Estimated by a model fitted to DFT

Within estimated HSE06, Ba replacing a Hf atom next to a vacancy on the Hf site in monoclinic HfO2 is found to have a binding energy associated with Ba_Hf(-2) + v_Hf(-2) → Ba_Hf–v_Hf(-4) of 1.51 eV.